Q: What does ML-r2SCAN give for TiC/GaN(000-1)?
A: The interfacial energy per unit area (γ_int) is -0.61 J m⁻².

Task: estimate the ML-r2SCAN result for VRh3 on 4H-SiC(000-1).
Answer: interfacial energy per unit area (γ_int) 0.56 J m⁻²